Surrogate-model predictions for known or invented materials

1. CaNb2FeCu2Pt2 (space group Pmm2): ML-r²SCAN universal anisotropy index 0.71
2. HfRb2Te3 (space group No. 11): ML-r2SCAN+rVV10 universal anisotropy index 2.17
3. BiC2SZr4 (space group No. 187): ML-r²SCAN universal anisotropy index 0.152
4. As2Ba2CaCuF14 (space group No. 15): ML-r2SCAN+U universal anisotropy index 0.57
5. AuLiS3Te (space group No. 11): ML-r²SCAN universal anisotropy index 2.43
6. AlAsGaP (space group No. 160): ML-r2SCAN+rVV10 universal anisotropy index 0.44
7. Ba3Ir9P7Pt4 (space group No. 71): ML-r2SCAN+rVV10 universal anisotropy index 0.54
8. GeMn3N2 (space group No. 156): ML-r²SCAN universal anisotropy index 0.141
9. Au9Sr5 (space group No. 166): ML-r²SCAN universal anisotropy index 0.47
10. CaLa2Rh (space group No. 166): ML-r²SCAN universal anisotropy index 1.44
11. Bi2OSn2Sr (space group No. 123): ML-r²SCAN universal anisotropy index 5.3
12. Ni2Sb2Te (space group No. 187): ML-r²SCAN universal anisotropy index 0.228
13. BeSn (space group No. 2): ML-r²SCAN universal anisotropy index 0.79
14. SrAlSiH (space group P3m1): ML-r²SCAN universal anisotropy index 0.45
15. CaErIn4Rh2 (space group No. 38): ML-r²SCAN universal anisotropy index 1.83
16. CaFeB2 (space group Amm2): ML-r²SCAN universal anisotropy index 2.00